Surrogate-model predictions

## ZrPtGe(001)/Co2MnGe(111)
ML-estimated r2SCAN+rVV10 results
W_sep: 4.6 J m-2

## TaAs(101)/GaSb(110)
ML-estimated r2SCAN+rVV10 results
remark: this method failed a lab check: work of separation
W_sep: 1.7 J m-2

## Ni3N(10-11)/NdMg2(110)
ML-estimated r2SCAN+rVV10 results
W_sep: 3.6 J m-2

## MoP(0001)/BaGeF6(01-12)
ML-estimated r2SCAN+rVV10 results
remark: this method failed a lab check: work of separation
W_sep: 1 J m-2

## Cu3Sn(001)/RuAs2(010)
ML-estimated r2SCAN+rVV10 results
remark: this method failed a lab check: work of separation
W_sep: 1.9 J m-2

## Li(111)/TiSi2(010) (Cmcm)
ML-estimated r2SCAN+rVV10 results
W_sep: 2.3 J m-2

## WB(001)/ZrRu(110)
ML-estimated r2SCAN+rVV10 results
W_sep: 4.8 J m-2

## MoP2(010)/Sr2NI(10-11)
ML-estimated r2SCAN+rVV10 results
remark: this method failed a lab check: work of separation
W_sep: 0.7 J m-2

## AlB2(0001)/MgTe(11-20)
ML-estimated r2SCAN+rVV10 results
remark: this method failed a lab check: work of separation
W_sep: 0.5 J m-2

## Al3Sc(111)/Re-terminated ReB2(0001) (rhenium diboride type) stack
ML-estimated r2SCAN+rVV10 results
remark: this method has passed no lab check, and failed one on pairs that react
W_sep: 4.2 J m-2

## Re(10-10)/Zr3Te(100)
ML-estimated r2SCAN+rVV10 results
W_sep: 3.7 J m-2

## Co2MnGa(100)/Y3GaO6(110)
ML-estimated r2SCAN+rVV10 results
remark: this method failed a lab check: work of separation
W_sep: 1.5 J m-2